Machine-learning estimates for materials that may not exist (not first-principles results)

ThMgC (P4/nmm) / ML-PBEsol / room-temperature resistivity: 25.5 μΩ-cm